| formula | space group | case | functional | result |
|---|---|---|---|---|
| amorphous Si67Sc27Y6 oxynitride with 6% N | - | - | an ML model of a learned potential | density ρ 2.80 g cm⁻³ |
| Cu$_{11}$As | R3m | (10-17) surface | ML-DFT (r2SCAN) | work function 4.73 eV |